According to ML-DFT (r2SCAN), monoclinic Ca₇Zn₂N₆ (C2/m, monoclinic) has a transverse wave speed c_T of 3.51 km/s.

According to ML-DFT (r2SCAN), tetragonal Li₆Th₄Mg₃Si₅ (P4/mmm, tetragonal) has a transverse wave speed c_T of 3.03 km/s.

At the ML-r2SCAN+rVV10 level, triclinic C₁₂H₁₀N₂O₇Se₂Zn₂ (P1̄, triclinic) shows a transverse wave speed c_T of 1.99 km/s.

At the ML-DFT (r2SCAN) level, orthorhombic Pt₅NbZn₆ (Immm, orthorhombic) shows a transverse wave speed c_T of 2.07 km/s.

At the ML-DFT (r2SCAN) level, tetragonal La₂RhAgN (P4/mmm, tetragonal) shows a transverse wave speed c_T of 2.15 km/s.

According to ML-DFT (r2SCAN), rhombohedral Sr₂ScMg₉ (R3̄m, rhombohedral) has a transverse wave speed c_T of 2.91 km/s.

According to ML-DFT (r2SCAN), rhombohedral BaPtAuGa (R3m, rhombohedral) has a transverse wave speed c_T of 1.54 km/s.

According to ML-DFT (r2SCAN), orthorhombic CaNiGe₂ (Cmcm, orthorhombic) has a transverse wave speed c_T of 2.74 km/s.

At the ML-DFT (r2SCAN) level, Ga5Sn5Pt6Pb2 (C2/c) shows a transverse wave speed c_T of 1.65 km/s.

At the ML-DFT (r2SCAN) level, monoclinic V₃Mo₂Cr₂ (C2/m, monoclinic) shows a transverse wave speed c_T of 3.25 km/s.

At the ML-DFT (r2SCAN) level, orthorhombic MoGeNi (Imm2, orthorhombic) shows a transverse wave speed c_T of 3.17 km/s.

At the ML-DFT (r2SCAN) level, AlVO4 (Pnc2) shows a transverse wave speed c_T of 4.68 km/s.

According to ML-DFT (r2SCAN), Zr6MgRh5 (Immm) has a transverse wave speed c_T of 2.14 km/s.

According to ML-DFT (r2SCAN), tetragonal SmPt₂B₂ (I4/mmm, tetragonal) has a transverse wave speed c_T of 2.31 km/s.

At the ML-DFT (r2SCAN) level, CaZr4S8 (C2/m) shows a transverse wave speed c_T of 2.90 km/s.

According to ML-r2SCAN+U, hexagonal La₅Mg₃O₁₂F (P6₃/m, hexagonal) has a transverse wave speed c_T of 3.18 km/s.

According to ML-r2SCAN+rVV10, Hg(H2PO2)2 (P41212) has a transverse wave speed c_T of 1.35 km/s.

At the ML-r2SCAN+rVV10 level, monoclinic W₂Te₃ (C2/m, monoclinic) shows a transverse wave speed c_T of 1.61 km/s.

According to ML-DFT (r2SCAN), BaMnSi2S6 (C2/c) has a transverse wave speed c_T of 2.84 km/s.

According to ML-r2SCAN+U, monoclinic Fe₂O₂(AsO₃) (P2₁/c, monoclinic) has a transverse wave speed c_T of 3.54 km/s.

At the ML-r2SCAN+U level, BaMnV2O8 (C2/m) shows a transverse wave speed c_T of 3.00 km/s.

According to ML-DFT (r2SCAN), Y3MoB4 (Pm-3m) has a transverse wave speed c_T of 4.08 km/s.

At the ML-r2SCAN+rVV10 level, InTaS4 (I-4) shows a transverse wave speed c_T of 1.42 km/s.

According to ML-DFT (r2SCAN), TlSrVO4 (Pnma) has a transverse wave speed c_T of 2.01 km/s.